Predictions of a model fitted to DFT for materials that may not exist.

At the ML-PBEsol+U level, VBiO3 in No. 62 shows a total (electronic + ionic) dielectric constant of 83.

At the ML-r²SCAN level, Ta3YSc2O12 in No. 15 shows a total (electronic + ionic) dielectric constant of 25.0.

At the ML-r2SCAN and HSE06 level, SrMn2P4WN8 in P21 shows a total (electronic + ionic) dielectric constant of 12.6.

At the ML-r2SCAN0 level, cadmium aluminate (CdAl2O4) in No. 227 shows a total (electronic + ionic) dielectric constant of 9.0.

According to ML-r2SCAN and r2SCAN+rVV10, Ba2Ge8Se15S3 in Pnma has a total (electronic + ionic) dielectric constant of 9.8.

At the ML-r²SCAN level, MoMg2S18O58 in No. 1 shows a total (electronic + ionic) dielectric constant of 5.45.

According to ML-r2SCAN and HSE06, Ba2Gd(SiO3)2F3 in P-1 has a total (electronic + ionic) dielectric constant of 9.9.

According to ML-HSE06, Cs2Zr3O8 in No. 63 has a total (electronic + ionic) dielectric constant of 10.7.

At the ML-r²SCAN level, SrGe4(AsO4)6 in R-3 shows a total (electronic + ionic) dielectric constant of 9.0.

According to ML-r²SCAN, Ba2RhSbO6 in P21/c has a total (electronic + ionic) dielectric constant of 20.0.

According to ML-HSE06, Sm3Ga8As3O24 in P-1 has a total (electronic + ionic) dielectric constant of 15.2.

At the ML-r2SCAN+rVV10 and PBEsol+U level, ThYBa3SiSe10 in No. 99 shows a total (electronic + ionic) dielectric constant of 16.3.